The ML-estimated fundamental band gap of (SbCl4)2TiOF4 is on the order of 3.0 eV.